Surrogate-model predictions

compound	space group	system	functional	migration barrier [eV]
cadmium telluride	-	sulfur diffusing interstitially, q = -2	ML-estimated HSE06	1.09
InP	F-43m	I migration by the interstitial mechanism, zinc-blende, charge +3	estimated r2SCAN	1.55
4H-silicon carbide	-	vacancy-assisted diffusion of substitutional nickel on silicon sites, q = +2	estimated r2SCAN	5.1
Cu2O	Pn-3m	Sn migration by the interstitial mechanism, cuprite, charge +2	ML-HSE06	0.84
MgO	Fm-3m	Ag migration by the vacancy mechanism, rock-salt, on Mg's site, paired with a vacancy of Mg, charge -2	ML-estimated r2SCAN	2.16
BeO	P63mc	Fe migration by the vacancy mechanism, wurtzite, on Be's site, paired with a vacancy of Be, charge -2	ML-estimated r2SCAN	2.25
zircon-type hafnium silicate	-	vacancy-assisted diffusion of substitutional bromine on oxygen sites, q = +3	ML-predicted r2SCAN	3.17
GeO2	P42/mnm	Pd migration by the interstitial mechanism, rutile, charge 0	estimated HSE06	0.37
rhombohedral lanthanum aluminate	-	vanadium diffusing interstitially, q = 0	ML-predicted r2SCAN	1.64
GaAs	F-43m	Si migration by the vacancy mechanism, zinc-blende, on As's site, paired with a vacancy of As, charge -2	ML-estimated HSE06	2.9
θ-alumina	-	vacancy-assisted diffusion of substitutional phosphorus on aluminum sites, q = -1	surrogate r2SCAN	3.62
Sc2O3	Ia-3	C migration by the vacancy mechanism, bixbyite, on O's site, paired with a vacancy of O, charge 0	ML-r2SCAN	1.99
diamond-cubic carbon	-	silver diffusing interstitially, q = +1	ML-r2SCAN	2.73
tetragonal tin monoxide	-	iron diffusing interstitially, q = +1	surrogate r2SCAN	0.49
rhombohedral yttrium oxyfluoride	-	vacancy-assisted diffusion of substitutional tantalum on yttrium sites, q = -1	surrogate HSE06	3.38
Mo	Im-3m	Bi migration by the vacancy mechanism, bcc, on Mo's site, paired with a vacancy of Mo	ML-estimated r2SCAN	1.79